A fitted model's guesses for real and hypothetical materials (not simulated directly):

YGe on BAs(001) by ML-r2SCAN with HSE06 band edges (remark: this method failed a lab check) → n-type Schottky barrier 1.1 eV
Co host with Pd solute at T = 400 K by ML-r²SCAN → GB segregation free energy -0.3 eV
I3 K2 Li1 in #71 by ML-HSE → estimated E_gap 4.9 eV
Ge2 Hf4 In3 N11 W7 in #65 by ML-r²SCAN → estimated E_gap 0.0 eV